Surrogate-model predictions

Q: What does ML-predicted HSE06 give for arsenic interstitial migration in β-Ga2O3 (space group #12) (1- charge state)?
A: The migration barrier is 0.51 eV.

Q: What does estimated r²SCAN give for sulfur interstitial migration in cuprite Cu2O (space group #224) (2- charge state)?
A: The migration barrier is 0.35 eV.